Predictions of a model fitted to DFT for possibly hypothetical materials (not first-principles results)

CdMnSb₂ (P4/nmm, #129) by ML-r2SCAN+rVV10 → DOS at the Fermi level 0.32 per eV per atom